compound; symmetry; theory; remark; predicted band gap volume deformation potential [eV]
Ag2PtSe2S4O; P-1; ML-r²SCAN+rVV10; -; 1.93
CsErSiS4; #19; ML-r²SCAN+rVV10; 4f levels left out; 0.78
intermetallic Zr2FePdBi2; #122; ML-DFT-r2SCAN; -; -1.38
BaSiSb2; #122; ML-r²SCAN+rVV10; -; 3.77